orthorhombic CuAlGeSiP<sub>4</sub> (space group Pnma) | ML-DFT-r2SCAN | net magnetic moment μ: 0.000 μB per atom
triclinic Nb<sub>12</sub>V<sub>5</sub>C<sub>11</sub> (space group P-1) | ML-DFT-r2SCAN | maximum integrated spin magnetization within an atomic sphere: 0.49 Bohr magnetons
CsRbSn2Bi2 (space group P3m1) | ML-r2SCAN shifted to the HSE06 gap+SOC | refractive index for 589 nm light polarised normal to the c axis: 4.01
MgHf2Zr2 (space group Cmcm) | ML-DFT-r2SCAN | reflectivity (633 nm): 58.7 %